To the reader: each result here is what a machine-learned model estimates the named functional would give, not a calculation or measurement. Some random noise has been added.

The ML-predicted r2SCAN functional places the segregation energy for the Ti interstitial sitting between the V3Ge film and the Si(110) surface (remark: an idealized interface) at about -2.59 eV.
For La(111) on anti-rutile-type Ti2N(101) with an amount of Zr equivalent to 1.11 ML between them (remark: not checked against measurements), the separation energy per unit area (after relaxation, impurity kept on the side that minimizes the energy) at the ML-predicted r2SCAN level of theory is about 1.97 J/m².
Based on ML-predicted r2SCAN, the segregation energy per dopant atom for an interface between W and Si(110) containing interstitial Sc (remark: an idealized interface) is estimated at about -2.67 eV.
Question: For interstitial vanadium bound to a vacancy decorated with four Zn on adjacent substitutional sites in Ge (Fd-3m), what is the attachment energy (one extra neutral interstitial joining a neutral cluster, positive if bound) in ML-predicted HSE06? Answer: 2.38 eV.
As for an extra Ni atom between lattice sites sitting between the Yb3Ge5 film and the Si(111) surface (remark: an idealized interface), the dopant segregation energy (best interface site relative to the semiconductor interior, negative if the interface is preferred) with ML-predicted r2SCAN comes out at -0.84 eV.
Using ML-predicted r2SCAN, we find that the relaxed work of separation for a film of CoAl(110) on B-ended aluminium diboride-type ScB2(0001) with O at 3.5 atoms per nm² at the interface (remark: not checked against measurements) is 2.7 J/m².
For interstitial Cl sitting between the Ta (bcc) film and the Si(110) surface (remark: an idealized interface), the segregation energy per atom (most stable interface position minus a position inside the semiconductor) at the ML-predicted r2SCAN level of theory is -4.0 eV.
With the ML-predicted HSE06 functional, the neutral complex binding energy for the Cd-on-Ge substitution and a single Ta atom replacing Si in adjacent positions in the SiGe (F-43m) lattice works out to 1.6 eV.
This section concerns an extra Ru atom between lattice sites and the Ta_Ge substitutional defect on neighbouring sites in SiGe, ordered as zinc blende (the real alloy is random), whose association energy (energy released on pairing, with all species neutral) in ML-predicted HSE06 is 1.7 eV.
The ML-predicted r2SCAN functional places the relaxed film-substrate work of separation for La2O3(0001) (A-type sesquioxide structure) covered first with a sheet density of 8.4e14 C atoms per cm² and then with Rh(001) (remark: not checked against measurements) at about 1.3 J/m².
Next is the Bi-on-O substitution with one Br atom in place of a host O atom as its nearest neighbour in monoclinic HfO2, where ML-predicted HSE06 puts the pair binding strength (energy by which the neutral pair lies below its separate neutral constituents) at about 2.67 eV.
The ML-predicted r2SCAN+rVV10 number for the relaxed separation energy per unit area of Re(0001) in contact with Ta-ended CuAl2-type Ta2B(001) across an interface containing C at 4.0 atoms per nm² (remark: this method has passed no lab check, and failed one on pairs that react) is 5.4 J/m².
Within ML-predicted HSE06, the pair stabilization energy (energy saved by combining two neutral defects into a neutral complex) for the nearest-neighbour pair of a single Na atom replacing Mo and a single Cl atom replacing S in MoS2 (P63/mmc) comes to about 1.8 eV.
